Machine-learning estimates, not calculations

Calculations on Pm-3m ThRh3(100) on top of Pm-3m PrHg(110) with estimated r²SCAN+rVV10 yield a work of separation of 3.69 J/m².

Calculations on Pm-3m FeNi3(100) on top of Pmmn TaNi3(001) with estimated r²SCAN+rVV10 yield a work of separation of 4.49 J/m².

With estimated r²SCAN+rVV10, we obtain for P-3m1 BaMg2Sb2(0001) on top of F-43m LiZnN(110) a work of separation of 1.14 J/m².

With estimated r²SCAN+rVV10, we obtain for I4/mcm Ta2B(211) on top of P6_3/mmc V2AlC(10-10) a work of separation of 3.07 J/m².

Calculations on Cmcm NiB(111) on top of Fm-3m ThN(100) with estimated r²SCAN+rVV10 yield a work of separation of 2.66 J/m².

Calculations on P3m1 CuScS2(11-20) on top of Imma Zn2SnO4(001) [spinel (100)] with estimated r²SCAN+rVV10 yield a work of separation of 1.49 J/m².

Calculations on R-3m KSmS2(10-11) on top of I-42d AgGaS2(110) with estimated r²SCAN+rVV10 yield a work of separation of 0.52 J/m².

With estimated r²SCAN+rVV10, we obtain for Pnma LaYO3(001) on top of Pnma PbBi2S4(001) a work of separation of 0.77 J/m².

Calculations on R32 Ni3Se2(10-11) on top of P4/nmm LaCuOS(102) with estimated r²SCAN+rVV10 (remark: this method failed a lab check: work of separation) yield a work of separation of 0.69 J/m².

With estimated r²SCAN+rVV10, we obtain for P6/mmm NbB2(10-11) on top of P-3m1 BaMg2As2(0001) (remark: this method failed a lab check: work of separation) a work of separation of 1.25 J/m².

With estimated r²SCAN+rVV10, we obtain for I4_1md NbP(001) on top of Fm-3m Pb(100) a work of separation of 2.32 J/m².

With estimated r²SCAN+rVV10, we obtain for Pm-3m CuAu3(111) on P63/mmc PdTe(0001) a work of separation of 1.92 J/m².

Calculations on C2/c Cu6Sn5(100) on F-43m NbFeSb(110) with estimated r²SCAN+rVV10 (remark: this method failed a lab check: work of separation) yield a work of separation of 2.31 J/m².

Calculations on Pm-3m HoHg(110) on P63/mmc VP(10-10) with estimated r²SCAN+rVV10 yield a work of separation of 2.29 J/m².

With estimated r²SCAN+rVV10, we obtain for Cmmm Nb5B6(010) on P63/mmc MoS2(0001) (remark: this method failed a lab check: work of separation) a work of separation of 1.78 J/m².

Calculations on Pbcn FeAl3Si2(110) on top of R-3m RbNdSe2(10-14) with estimated r²SCAN+rVV10 (remark: this method failed a lab check: work of separation) yield a work of separation of 0.89 J/m².

Calculations on I4/mmm Bi2O2Te(101) on top of C2/m As2Te3(001) with estimated r²SCAN+rVV10 yield a work of separation of 0.32 J/m².

With estimated r²SCAN+rVV10, we obtain for P6_3/mmc Nb4AlC3(0001) on top of P6/mmm LaCu2(0001) a work of separation of 3.72 J/m².

Calculations on Pm-3m ScRh3(111) on R-3m As(0001) with estimated r²SCAN+rVV10 yield a work of separation of 2.47 J/m².

With estimated r²SCAN+rVV10, we obtain for Fm-3m InTe(100) on top of Fm-3m Rb2PtCl6(100) (remark: this method failed a lab check: work of separation) a work of separation of 0.19 J/m².

With estimated r²SCAN+rVV10, we obtain for I4_1/amd Sn(100) on top of I4/mmm Mn2Au(001) a work of separation of 2.4 J/m².

Calculations on P6/mmm VB2(10-11) on top of Fm-3m CeO2(110) with estimated r²SCAN+rVV10 (remark: this method failed a lab check: work of separation) yield a work of separation of 1.38 J/m².

Calculations on Fm-3m TiN(100) on top of Fm-3m SnF3(110) with estimated r²SCAN+rVV10 (remark: this method failed a lab check: work of separation) yield a work of separation of 1.94 J/m².

With estimated r²SCAN+rVV10, we obtain for Im-3m V(100) on top of Fd-3m Ti2C(110) a work of separation of 4.85 J/m².